Surrogate-model predictions

| crystal | functional | interface separation energy [J/m2] |
|---|---|---|
| TiAlN2(110) [rock salt (100)] covered by YbSi2(10-11) | ML-estimated r2SCAN+rVV10 | 1.12 |